{"formula": "Zr6Si5", "sg": "C2/c", "xc": "ML-DFT-r2SCAN", "reflectance at a wavelength of 450 nm [%]": 46.3}
{"formula": "Ti15WSi16", "sg": "Cm", "xc": "ML-DFT-r2SCAN", "reflectance at a wavelength of 450 nm [%]": 45.4}
{"formula": "VPt2Al3", "sg": "C2/m", "xc": "ML-DFT-r2SCAN", "reflectance at a wavelength of 450 nm [%]": 46.7}
{"formula": "HfZr5V8Si4W3", "sg": "R-3m", "xc": "ML-DFT-r2SCAN", "reflectance at a wavelength of 450 nm [%]": 54.0}
{"formula": "Y4GeP3", "sg": "Pm-3m", "xc": "ML-DFT-r2SCAN", "reflectance at a wavelength of 450 nm [%]": 30.5}
{"formula": "ScPtSi", "sg": "Pnma", "xc": "ML-DFT-r2SCAN", "reflectance at a wavelength of 450 nm [%]": 41.6}
{"formula": "CoLa3", "sg": "Cmcm", "xc": "ML-DFT-r2SCAN", "reflectance at a wavelength of 450 nm [%]": 59.5}
{"formula": "YMn4B4", "sg": "P2/c", "xc": "ML-DFT-r2SCAN", "reflectance at a wavelength of 450 nm [%]": 47.0}
{"formula": "La3Hf3Si3Ni2", "sg": "P3m1", "xc": "ML-DFT-r2SCAN", "reflectance at a wavelength of 450 nm [%]": 46.1}
{"formula": "Mg18Ti6CuNi3Ir20", "sg": "Immm", "xc": "ML-DFT-r2SCAN", "reflectance at a wavelength of 450 nm [%]": 52.8}
{"formula": "MgAlZnInPt4", "sg": "Cm", "xc": "ML-DFT-r2SCAN", "reflectance at a wavelength of 450 nm [%]": 49.1}
{"formula": "Zr8Li", "sg": "P-4", "xc": "ML-DFT-r2SCAN", "reflectance at a wavelength of 450 nm [%]": 57.2}
{"formula": "ZrBe13", "sg": "Fm-3c", "xc": "ML-DFT-r2SCAN", "reflectance at a wavelength of 450 nm [%]": 46.5}
{"formula": "Nd2Hg2PdPtRh", "sg": "Pmmn", "xc": "ML-DFT-r2SCAN", "reflectance at a wavelength of 450 nm [%]": 50.8}
{"formula": "SrTiRuP2", "sg": "I-4m2", "xc": "ML-DFT-r2SCAN", "reflectance at a wavelength of 450 nm [%]": 40.2}
{"formula": "Hf2NbMn8Al", "sg": "Pmm2", "xc": "ML-DFT-r2SCAN", "reflectance at a wavelength of 450 nm [%]": 53.9}